| Crystal | Symmetry | System | Method | Remark | Result |
|---|---|---|---|---|---|
| Y8Bi4AsTe3 | R-3m, No. 166 | - | ML-r2SCAN+rVV10 | - | plasma frequency 3.68 eV |
| I4/mmm Pt2Si(101) on Ima2 Ca2Al2O5(010) | - | - | ML-r2SCAN+rVV10 with HSE06 band edges | this method failed a lab check | Schottky barrier height for electrons 2.53 eV |
| CaZnAl | Imm2, No. 44 | - | ML-r2SCAN meta-GGA | - | modulus of rigidity 41.2 GPa |
| Cs2Co(SeO4)2·6H2O | P2_1/c, No. 14 | - | ML-r2SCAN+U | - | effective mass of electrons 0.62 m_e |
| HfPb9O20 | C2/m, No. 12 | - | ML-r2SCAN meta-GGA | - | low-frequency dielectric constant 21.1 |
| C14H14FeN2O5Te2 | C2/c, No. 15 | - | ML-r2SCAN+rVV10 | without LO-TO splitting | top zone-centre optical mode 3375 cm⁻¹ |
| CaMg2Bi2(10-11) [P-3m1]/Si2N2O(100) [Cmc2_1] stack | - | - | ML-r2SCAN+rVV10 | this method failed a lab check | interface separation energy 1.95 J m-2 |
| RaBa2Bi2 | P-3m1, No. 164 | - | ML-HSE06 hybrid DFT | - | predicted Eg 1.16 eV |
| TlCuFe2Se2S2 | C2/m, No. 12 | - | ML-r2SCAN meta-GGA | - | effective mass of electrons 3.8 m_e |
| (10-11) PbSr2Br6 surface | P-31m, No. 162 | - | ML-r2SCAN+U+rVV10 | - | IP 7.01 eV |
| Cd2TiSnN4 | Pmn21 | (001) surface | an ML model of the study of adsorption in HSE06+D4 (starting from r2SCAN+rVV10's structures) | - | S* adsorption energy ΔE_ads (hybrid DFT, HSE06+D4) -0.51 eV |
| C7H6ClNO5 | P-1, No. 2 | - | ML-r2SCAN+rVV10 | - | effective mass of electrons 6.3 m_e |
| KSnI4 | C2/m, No. 12 | - | ML-r2SCAN meta-GGA | - | ε∞ (r2SCAN) 4.77 |
| amorphous Mo71La22Ge7 oxynitride with 37% N | - | - | ML-r2SCAN+rVV10 | a learned potential made the glass | E_form -2.05 eV atom⁻¹ |
| AlAsSb (Sb fraction 0.9375)/InAsSb (Sb fraction 0.1875) interface (substrate: In0.75Al0.25As(001)) | - | - | ML-HSE06 + SOC | this method failed a lab check | conduction band offset ΔEc (positive if lower in the first layer) -1.18 eV |
| (110) Y2Ni2Ag surface | P4/mbm, No. 127 | - | ML-r2SCAN meta-GGA | - | WF 3.57 eV |